ML estimates for materials that may not exist.

Q: What does an ML model of the study of a defect (r2SCAN, against HSE06's band edges) give for the Naᵢ defect in Zn₄SeS₃ in #160 (remark: further charges may be stable)?
A: The E_f(defect) at EF = (EV + EC)/2 for the most favorable chemical potentials is 1.17 eV.

Q: What does ML-r2SCAN+rVV10 with HSE06 band edges give for interstitial H in CuHgSeBr in Pmma (in the growth that favours it most) (remark: further charges may be stable)?
A: The formation energy ΔEf with the Fermi level at the center of the bandgap is 1.41 eV.

Q: What does ML-r2SCAN+rVV10 with HSE06 band edges give for the Na_Mg defect in MgZnSe₂ in #33 (at the defect's most favorable μ limit) (remark: further charges may be stable)?
A: The formation energy ΔEf with the Fermi level at the center of the bandgap is 0.36 eV.

Q: What does ML-r2SCAN with HSE06 band edges give for Li on Ca's site in CaPbO3 in R-3 (in the growth that favours it most) (remark: further charges may be stable)?
A: The formation energy ΔEf with the Fermi level at the center of the bandgap is 1.52 eV.

Task: estimate the ML-r2SCAN with HSE06 band edges result for the Al_Zn defect in BaZn₂As₂ in #62 (at the defect's most favorable μ limit) (remark: further charges may be stable).
Answer: formation energy ΔEf with the Fermi level at the center of the bandgap 0.28 eV

Task: estimate the ML-r2SCAN with HSE06 band edges result for the Gaᵢ defect in YGaO₃ in #167 (at the defect's most favorable μ limit) (remark: further charges may be stable).
Answer: formation energy ΔEf with the Fermi level at the center of the bandgap 3.44 eV

Task: estimate the ML-r2SCAN+rVV10 with HSE06 band edges result for the Te_Zn defect in CdZn₃Te₄ in #115 (at the defect's most favorable μ limit) (remark: further charges may be stable).
Answer: formation energy ΔEf with the Fermi level at the center of the bandgap 1.58 eV

Task: estimate the ML-r2SCAN with HSE06 band edges result for the O_As defect in NbRuAs in #216 (at the defect's most favorable μ limit) (remark: further charges may be stable).
Answer: formation energy ΔEf with the Fermi level at the center of the bandgap 5.64 eV